Approximate values from a learned model for known or invented materials (not first-principles results)

crystal & symmetry & functional & remark & result \\
\hline
Bi3Ta on amorphous ZrO2 & - & ML-DFT (r2SCAN) & a learned potential made the glass & work of separation W$_{sep}$ without relaxation 0.28 J/m² \\
LiFeInWO6 & P1 & ML-hybrid DFT (HSE06) & - & ion-clamped dielectric constant 4.53 \\
ordered CdS$_{0.25}$Se$_{0.75}$ & P$\bar{4}$3m & ML-r2SCAN and r2SCAN+rVV10 & - & ε$_{s}$ 9.8 \\
amorphous Zn40Sn29W25Ga6 oxide & - & ML-r2SCAN+rVV10 & a learned potential made the glass & density ρ 6.28 g cm⁻³ \\